At the ML-HSE06+SOC level, ZnSe₀.₉₃₇₅Te₀.₀₆₂₅/MgS₀.₈₁₂₅Se₀.₁₂₅Te₀.₀₆₂₅, (001) orientation, at the in-plane lattice constant of Hg₀.₅₆₂₅Zn₀.₄₃₇₅Se (remark: this method failed a lab check) shows a valence band lineup (ZnSe₀.₉₃₇₅Te₀.₀₆₂₅ measured from MgS₀.₈₁₂₅Se₀.₁₂₅Te₀.₀₆₂₅) of 0.9 eV. According to ML-HSE06+SOC, In₀.₅Ga₀.₅As/In₀.₁₈₇₅Al₀.₀₆₂₅Ga₀.₇₅As, (001) orientation, at the in-plane lattice constant of In₀.₇₅Al₀.₂₅As (remark: this method failed a lab check) has a valence band lineup (In₀.₅Ga₀.₅As measured from In₀.₁₈₇₅Al₀.₀₆₂₅Ga₀.₇₅As) of -0.1 eV. At the ML-HSE06+SOC level, Si₀.₆₂₅Ge₀.₃₇₅/Si₀.₈₇₅Ge₀.₁₂₅, (110) orientation, at the in-plane lattice constant of Si₀.₂₅Ge₀.₇₅ (remark: this method failed a lab check) shows a valence band lineup (Si₀.₆₂₅Ge₀.₃₇₅ measured from Si₀.₈₇₅Ge₀.₁₂₅) of 0.1 eV. According to ML-HSE06+SOC, InAs₀.₈₁₂₅P₀.₁₈₇₅/In₀.₈₇₅Al₀.₁₂₅As₀.₅₆₂₅P₀.₄₃₇₅, (110) orientation, at the in-plane lattice constant of In₀.₃₁₂₅Ga₀.₆₈₇₅Sb (remark: this method failed a lab check) has a valence band lineup (InAs₀.₈₁₂₅P₀.₁₈₇₅ measured from In₀.₈₇₅Al₀.₁₂₅As₀.₅₆₂₅P₀.₄₃₇₅) of 0.1 eV. At the ML-HSE06+SOC level, AlAs₀.₂₅Sb₀.₇₅/In₀.₅Al₀.₄₃₇₅Ga₀.₀₆₂₅As, (001) orientation, at the in-plane lattice constant of InAs (remark: this method failed a lab check) shows a valence band lineup (AlAs₀.₂₅Sb₀.₇₅ measured from In₀.₅Al₀.₄₃₇₅Ga₀.₀₆₂₅As) of 0.2 eV. According to ML-HSE06+SOC, Al₀.₈₁₂₅Ga₀.₁₈₇₅As/Zn₀.₂₅Mg₀.₇₅Se, (001) orientation, at the in-plane lattice constant of GaAs (remark: this method failed a lab check) has a valence band lineup (Al₀.₈₁₂₅Ga₀.₁₈₇₅As measured from Zn₀.₂₅Mg₀.₇₅Se) of 1.2 eV. At the ML-HSE06+SOC level, GaSb₀.₁₈₇₅P₀.₈₁₂₅/GaAs₀.₆₈₇₅P₀.₃₁₂₅, (001) orientation, at the in-plane lattice constant of AlAs₀.₇₅P₀.₂₅ (remark: this method failed a lab check) shows a valence band lineup (GaSb₀.₁₈₇₅P₀.₈₁₂₅ measured from GaAs₀.₆₈₇₅P₀.₃₁₂₅) of 0.0 eV. According to ML-HSE06+SOC, Zn₀.₁₂₅Mg₀.₈₇₅S/MgS₀.₈₇₅Se₀.₁₂₅, (001) orientation, at the in-plane lattice constant of Si₀.₅₃₁₂₅Ge₀.₄₆₈₇₅ (remark: this method failed a lab check) has a valence band lineup (Zn₀.₁₂₅Mg₀.₈₇₅S measured from MgS₀.₈₇₅Se₀.₁₂₅) of -0.1 eV.